Rough figures, taken from calculations and perturbed at random

## zinc-blende ZnSe (F-43m), nearest-neighbor pair of a Cl_Se substitution and Al on the Zn site
approximate HSE06 results
remark: the host may rearrange around Al_Zn–Cl_Se(0)
complex binding energy, Al_Zn(+1) + Cl_Se(+1) + 2 e⁻ → Al_Zn–Cl_Se(0): 0.08 eV

## beta-Si3N4 (P63/m), C_Si-Ge_Si pair
approximate HSE06 results
remark: the host may rearrange around C_Si–Ge_Si(-4); some electrons of C_Si–Ge_Si(-4) may be the host's own; C_Si–Ge_Si(-4) may not be converged
position of the -2/-4 level above the VBM: 5.21 eV

## c-Si, nearest-neighbour configuration of a vacant Si site and a vacant Si site
approximate HSE06 results
-1/-2 thermodynamic level (from VBM): 0.79 eV

## 4H-SiC (P63mc), complex of the S_C substitutional defect and S occupying one C site at nearest-neighbour separation
approximate HSE06 results
equilibrium binding energy at the conduction band's bottom: -0.05 eV

## monoclinic ZrO2, substitutional La on the Zr sublattice paired with Nb replacing a Zr atom
approximate HSE06 results
binding energy (positive if they attract) (Fermi level at the conduction band's bottom): 0.14 eV

## wurtzite ZnO (P63mc), Zn vacancy
approximate HSE06 results
energy of the -1/-2 transition above the valence band top: 1.22 eV

## wurtzite GaN, vacancy of Ga next to a vacancy of N
approximate HSE06 results
E_C − ε(-1/-2): 1.25 eV

## wurtzite AlN, Hf_Al substitution beside Hf at an Al site
approximate HSE06 results
energy gain upon Hf_Al(-1) + Hf_Al(-1) → Hf_Al–Hf_Al(-2): 1.5 eV

## crystalline InGaZnO4, with Ga and Zn ordered in rows, F interstitial [-1]
approximate HSE06 results
hopping barrier for long-range diffusion (along [0 1 0]): 1.36 eV

## low quartz (SiO2), complex of a vacant Si site and interstitial H
approximate HSE06 results
+1/0 thermodynamic level (from VBM): 2.32 eV

## monoclinic HfO2, Lu on Hf's site next to interstitial F
approximate HSE06 results
remark: Lu_Hf–F_i(0) can rearrange into a lower defect; the host may rearrange around Lu_Hf–F_i(0); Lu_Hf–F_i can rearrange into a lower defect; the host may rearrange around F_i(0); F_i can rearrange into a lower defect
binding energy for all-neutral constituents: 0.53 eV

## HfZrO4 (Pc), La on Hf's site next to a vacancy of O, an ordered alloy
approximate HSE06 results
+2/+1 level, VBM-referenced: -0.01 eV